formula, space group, method, remark, result
ScMoB₂, Amm2, ML-r2SCAN meta-GGA, -, plasma energy ħω_p 4.09 eV
"melt-quenched amorphous In–Sn–Ga–O (21.2 at.% In, 10.6 at.% Sn, 6.1 at.% Ga and 62.1 at.% O)", -, ML-r2SCAN meta-GGA, a learned potential made the glass, ε(0) 15.2